Output of a DFT surrogate for real and hypothetical materials:

compound  space group  case  theory  remark  result
C9H8CuN5O3Se2  P21  -  ML-r2SCAN+rVV10  -  hole mass 5.1 m_e
Li₂ZrF₆(10-10) (P-31m) deposited on InGaAs₂(100) (P-4m2) [zincblende (110)], coincidence cell 2  -  -  ML-r2SCAN+rVV10 with HSE06 band edges  -  valence offset (film less substrate) -6.15 eV
KF(100) (Fm-3m) deposited on TmNiSb(100) (F-43m)  -  -  ML-r2SCAN+rVV10 with HSE06 band edges  4f levels left out  valence offset (film less substrate) -6.86 eV
AgZn₃Ra(TaO₄)₃  C2/c, monoclinic  (110)-oriented surface  ML-r2SCAN+rVV10  -  ionization energy 5.55 eV